formula	functional	remark	Young modulus [GPa]
a-In₀.₇₅Ge₀.₂₅	ML-r2SCAN+rVV10	a learned potential made the glass	42
non-crystalline La₀.₅₂Y₀.₄Pb₀.₀₈O₁.₄₆	ML-r2SCAN+rVV10	a learned potential made the glass	81
non-crystalline Ta₀.₈₄Hf₀.₁₂Si₀.₀₄O₂.₄₂	ML-r2SCAN+rVV10	a learned potential made the glass	95
a-B₁₉Co₅₆Mo₂₅	ML-r²SCAN	a learned potential made the glass; the modulus is about 15% above a fully relaxed glass's	193
non-crystalline Ge₂₄Se₆₂Si₁₄	ML-r2SCAN+rVV10	a learned potential made the glass	18
amorphous Co47Si46Ni7 oxide	ML-r2SCAN+rVV10	a learned potential made the glass	69
non-crystalline B₈₂C₄H₄Zr₁₀ (mass density 2.463 g cm⁻³)	ML-r2SCAN+rVV10	a learned potential made the glass	319
amorphous Al37Ca35Si28 oxide	ML-r2SCAN+rVV10	a learned potential made the glass	85
non-crystalline As₄₂Sb₆Sn₁₀Te₄₂	ML-r2SCAN+rVV10	a learned potential made the glass	24
non-crystalline Co₀.₄H₀.₃C₀.₃ (mass density 1.849 g cm⁻³)	ML-r2SCAN+rVV10	a learned potential made the glass	115
a-Cu₀.₇₅Ta₀.₂₅	ML-r²SCAN	a learned potential made the glass; the modulus is about 15% above a fully relaxed glass's	109
non-crystalline As₁₀Sb₁₂Se₄₄Si₃₄	ML-r2SCAN+rVV10	a learned potential made the glass	24
a-B₂₃Fe₅₀Nb₁₆W₁₁	ML-r²SCAN	a learned potential made the glass; the modulus is about 15% above a fully relaxed glass's	183
non-crystalline Ge₂₄Sb₁₅Te₆₁	ML-r2SCAN+rVV10	a learned potential made the glass	23
non-crystalline Y₀.₄₁Te₀.₃₇Si₀.₂₂O₁.₇₉₅	ML-r2SCAN+rVV10	a learned potential made the glass	68
non-crystalline Hf₀.₄Sr₀.₃₆Ga₀.₂₄O₁.₅₂	ML-r2SCAN+rVV10	a learned potential made the glass	89